Surrogate-model predictions

estimated HSE06 predicts that P replacing a Zr atom next to a missing O atom in HfZrO4 (Pc) (an ordered alloy) (remark: shallow levels aren't counted) has a thermodynamic charge transition level (+1/-1) from the valence band of 4.27 eV.

ML-HSE gives vanadium at an interstitial site complexed with substitutional sulfur in c-Si a binding energy (positive if they attract) (S_Si(+1) + vanadium_i(+1) → S_Si–vanadium_i(+2)) of 0.74 eV.

ML-DFT-HSE06 predicts that a defect pair of a palladium dopant on a carbon site and a vanadium dopant on a silicon site in 4H-carborundum (P63mc) (remark: shallow levels aren't counted) has a (−1/−2) thermodynamic transition level above the valence band edge of 2.7 eV.

ML-predicted HSE06 predicts that As on B's site next to B on N's site in h-BN has a binding energy (positive if they attract) (between neutral defects) of 4.16 eV.

ML-predicted HSE06 predicts that the first-neighbour pair formed by a single Re atom replacing Zr and Ga on the Zr sublattice in m-ZrO2 has a binding energy, neutral complex from neutral partners of 3.27 eV.

ML-predicted HSE06 gives the nearest-neighbour configuration of a single Si atom replacing O and substitutional Ca on the Hf site in monoclinic HfO2 (remark: shallow levels aren't counted) a transition level below conduction band (-2/-3) of 1.71 eV.

ML-r2SCAN predicts that C on interstitial sites in charge state +2 in bixbyite In2O3 has a rate-limiting migration barrier of 1.58 eV.